ML-HSE06 + spin-orbit coupling predicts that GaAs/MgS0.625Se0.0625Te0.3125 on In0.25Ga0.75P(001) (remark: this method failed a lab check) has a conduction band lineup (MgS<sub>0.625</sub>Se<sub>0.0625</sub>Te<sub>0.3125</sub> measured from GaAs) of 0.18 eV.

ML-HSE06 on a learned potential's paths predicts that O migration by the vacancy mechanism in RbKHfO3 in C2/c (charge: -2, path: the easiest) has a migration energy ΔE<sub>m</sub> of 0.59 eV.

ML-HSE gives Rb3Na9Ce4Cl24 in R3m a predicted band gap of 4.23 eV.

ML-r²SCAN gives triclinic U<sub>3</sub>Hf<sub>6</sub>P<sub>10</sub> in P1, No. 1 a predicted band gap of 0.00 eV.

ML-HSE gives double perovskite Ca<sub>2</sub>NiWO<sub>6</sub> an ε<sub>∞</sub> of 4.34.

ML-HSE gives glassy GeAsTeSe (atomic ratio Ge:As:Te:Se = 24:28:42:6) (remark: a learned potential made the glass) a predicted bandgap energy with band tails omitted of 1.41 eV.

ML-r2SCAN+rVV10 with HSE06 band edges gives 1:2 ordered perovskite Ba<sub>3</sub>MgNb<sub>2</sub>O<sub>9</sub>(01-11) on tetragonal Na<sub>2</sub>HgO<sub>2</sub>(001) a valence band lineup (Ba<sub>3</sub>MgNb<sub>2</sub>O<sub>9</sub> measured from Na<sub>2</sub>HgO<sub>2</sub>) of -0.02 eV.

ML-r2SCAN+rVV10 gives amorphous Si86Cu14 oxide (remark: a learned potential made the glass) an energy of formation of -2.81 eV atom⁻¹.